amorphous silicon magnesium oxynitride (Si₀.₇₅Mg₀.₂₅O₁.₂₉₅N₀.₃₀₄) by ML-r²SCAN+rVV10 (remark: a learned potential made the glass) -> E_form -2.56 eV per atom